# Output of a DFT surrogate for possibly hypothetical materials (not first-principles results)

ML-r²SCAN predicts that Lu3Os [P2/m] has an E_f of -0.3 eV atom⁻¹. ML-r2SCAN+rVV10 gives calcium silver bismuth antimonide (CaAg₂BiSb) [No. 156] an E_f of -0.4 eV atom⁻¹. ML-r2SCAN+rVV10 gives indium carbide (InC) [No. 216] an E_f of 0.3 eV atom⁻¹. ML-r²SCAN gives SrIn₆Bi intermetallic [No. 65] an E_f of -0.2 eV atom⁻¹.